| formula | functional | remark | hole barrier from the first layer into the second [eV] |
|---|---|---|---|
| Ga0.0625In0.9375As/InP heterojunction on In0.375Al0.625As(001) | ML-HSE06 + spin-orbit coupling | this method failed a lab check | 0.60 |
| In0.875Al0.0625Ga0.0625P/GaP0.6875As0.3125 heterojunction on GaAs(001) | ML-HSE06 + spin-orbit coupling | this method failed a lab check | -0.17 |
| Zn0.875Cd0.125Se/In0.1875Al0.1875Ga0.625As0.4375P0.5625 on InP(001) | ML-HSE06 + spin-orbit coupling | this method failed a lab check | -0.62 |
| Ga0.625Al0.375N/Al0.8125In0.1875N heterojunction on AlN(10−10) | ML-HSE06 + spin-orbit coupling | this method failed a lab check | 0.00 |
| GaP0.125As0.875/AlP heterojunction on GaAs0.6875P0.3125(001) | ML-HSE06 + spin-orbit coupling | this method failed a lab check | 0.99 |
| Al0.5Ga0.5As0.4375Sb0.5625/Ga0.4375In0.5625As heterojunction on In0.1875Al0.8125As(001) | ML-HSE06 + spin-orbit coupling | this method failed a lab check | 0.28 |
| Ga0.4375In0.5625As/MgSe heterojunction on GaAs(001) | ML-HSE06 + spin-orbit coupling | this method failed a lab check | 1.92 |
| GaAs/AlSb0.9375As0.0625 heterojunction on InP(110) | ML-HSE06 + spin-orbit coupling | this method failed a lab check | -0.30 |
| Ge0.84375Si0.15625/Ge0.75Si0.25 heterojunction on Ge(001) | ML-HSE06 + spin-orbit coupling | this method failed a lab check | 0.05 |
| InAs0.8125P0.1875/AlSb on InP(001) | ML-HSE06 + spin-orbit coupling | this method failed a lab check | -0.42 |
| GaSb/Hg0.0625Zn0.125Cd0.8125Se heterojunction on InP(001) | ML-HSE06 + spin-orbit coupling | this method failed a lab check | 1.51 |
| GaAs/GaAs0.25Sb0.75 on GaAs0.5625Sb0.4375(110) | ML-HSE06 + spin-orbit coupling | this method failed a lab check | -0.59 |
| In0.1875Al0.625Ga0.1875As0.25Sb0.75/AlSb0.875As0.125 heterojunction on InP(110) | ML-HSE06 + spin-orbit coupling | this method failed a lab check | 0.12 |
| Cd0.6875Zn0.3125S/Ga0.375Al0.625As heterojunction on Ge(110) | ML-HSE06 + spin-orbit coupling | this method failed a lab check | -1.23 |
| Ga0.4375In0.5625As/Al0.3125In0.6875As heterojunction on In0.9375Al0.0625P(001) | ML-HSE06 + spin-orbit coupling | this method failed a lab check | 0.11 |
| AlP/GaP0.5Sb0.5 on GaAs0.1875Sb0.8125(001) | ML-HSE06 + spin-orbit coupling | this method failed a lab check | -0.84 |
| Ga0.125In0.875As/Al0.75In0.25Sb heterojunction on In0.625Al0.375As(001) | ML-HSE06 + spin-orbit coupling | this method failed a lab check | -0.53 |
| AlAs/Al0.1875In0.8125As heterojunction on ZnS(110) | ML-HSE06 + spin-orbit coupling | this method failed a lab check | -0.77 |
| Sn0.03125Ge0.96875/Sn0.09375Si0.90625 heterojunction on Ge(110) | ML-HSE06 + spin-orbit coupling | this method failed a lab check | 0.51 |
| Hg0.0625Zn0.9375S0.1875Se0.8125/Ga0.5625Al0.4375As heterojunction on GaAs(001) | ML-HSE06 + spin-orbit coupling | this method failed a lab check | -0.70 |
| AlAs0.125Sb0.875/ZnS0.5Se0.5 on ZnS(001) | ML-HSE06 + spin-orbit coupling | this method failed a lab check | 1.97 |
| Al0.9375Ga0.0625As/In0.3125Al0.375Ga0.3125As0.6875Sb0.3125 on GaSb(001) | ML-HSE06 + spin-orbit coupling | this method failed a lab check | -0.36 |
| Ga0.8125Al0.1875N/Al0.75In0.25N heterojunction on AlN(0001) | ML-HSE06 + spin-orbit coupling | this method failed a lab check | -0.01 |
| InP/In0.125Al0.8125Ga0.0625As0.375P0.625 heterojunction on GaSb(001) | ML-HSE06 + spin-orbit coupling | this method failed a lab check | -0.06 |